{"formula": "VPt₂ on top of ZnO(000-1)", "xc": "ML-DFT-r2SCAN", "interface energy [J/m²]": 0.83}
{"formula": "CaAg on top of Si(100)", "xc": "ML-DFT-r2SCAN", "interface energy [J/m²]": -0.01}